Estimates, from a fitted model

# ML-estimated modulus of compression [gigapascals]; ML-estimated enthalpy of formation [eV/atom]; ML-estimated room-temperature thermal conductivity [W/(m K)]
lanthanum niobium tantalum oxide (LaNb₀.₇₅Ta₀.₂₅O₄): 125 -3.46 2.10
Pd₂TiOF₆: 58 -2.33 2.19
cobalt rhodium oxide (CoRhO₃): 196 -1.12 8.8
chromium arsenide (CrAs₂): 121 -0.22 6.4
cobalt barium selenide (CoBaSe): 49.4 -1.14 1.22
FeCdAsF: 74 -1.03 2.66
RhCrNi: 199 -0.07 29.3
C2/c NaAl0.72Fe0.28Si2O6: 121 -2.98 4.89
rubidium strontium fluoride (RbSrF₃): 42.7 -3.67 2.37
gadolinium tantalum oxide (GdTa₃O₉): 171 -3.27 2.35
calcium thallium selenide (CaTl₂Se₄): 30.5 -0.75 0.58
strontium chromium palladium oxide (Sr₂CrPdO₆): 109 -2.22 2.42
aluminum arsenide (Al₁₁As₁₀): 74 -0.60 94
VAsO: 141 -1.47 4.36
BAsSe₄: 17.7 -0.18 2.47
silver iridium sulfide (Ag₂IrS₃): 77 -0.26 1.13